Machine-learning estimates, not calculations

LiAlSi(110) (F-43m) on top of AlGaAs2(100) (P-4m2) [zincblende (110)] by surrogate r2SCAN+rVV10 => interface separation energy 2 J/m²
P63/mmc Ti(10-10) on Pm-3m Sr3BiN(110) by surrogate r2SCAN+rVV10 (remark: this method failed a lab check: work of separation) => interface separation energy 1.5 J/m²
Cmmm Ta5B6(010) on Pbam Ti9Se2(010) by surrogate r2SCAN+rVV10 => interface separation energy 3.6 J/m²
Mo(100) (Im-3m) on top of BaS3(001) (P-42_1m) by surrogate r2SCAN+rVV10 (remark: this method failed a lab check: work of separation) => interface separation energy 3.4 J/m²
P-62m Pd2Si(0001) on P63/mmc Cr2AlC(0001) by surrogate r2SCAN+rVV10 => interface separation energy 4 J/m²
AgCoO2(0001) (P6_3/mmc) on top of AlPO4(0001) (P3_121) by surrogate r2SCAN+rVV10 => interface separation energy 1.3 J/m²
Cu(110) (Fm-3m) on top of NbIr(101) (P4/mmm) by surrogate r2SCAN+rVV10 => interface separation energy 3.6 J/m²
Fm-3m Co(111) on R3m Sb2TeSe2(0001) by surrogate r2SCAN+rVV10 (remark: this method failed a lab check: work of separation) => interface separation energy 1.2 J/m²
Aea2 Si2CN4(100) on P-421m AgYTe2(001) by surrogate r2SCAN+rVV10 => interface separation energy 0.8 J/m²
Pm-3m LaZn(100) on Pnma Cr3C(011) by surrogate r2SCAN+rVV10 => interface separation energy 3.4 J/m²
Nb2C(100) (Pnma) on top of HfTe2(0001) (P-3m1) by surrogate r2SCAN+rVV10 => interface separation energy 1.6 J/m²
Ta2C(10-10) (P-3m1) on top of W2C(010) (Pbcn) by surrogate r2SCAN+rVV10 => interface separation energy 5.8 J/m²
MoSi2(101) (I4/mmm) on top of NbAs(101) (I4_1md) by surrogate r2SCAN+rVV10 => interface separation energy 2.7 J/m²
LaRh(001) (Cmcm) on top of Sr(0001) (P6_3/mmc) by surrogate r2SCAN+rVV10 => interface separation energy 1.4 J/m²
La(111)/CaCO3(10−14) (calcite type) by surrogate r2SCAN+rVV10 (remark: this method failed a lab check: a work of adhesion's change between two substrates) => work of interfacial separation per unit area 0.8 J/m²
MnBi(10-10) (P6_3/mmc) on top of Li(111) (Im-3m) by surrogate r2SCAN+rVV10 => interface separation energy 1.6 J/m²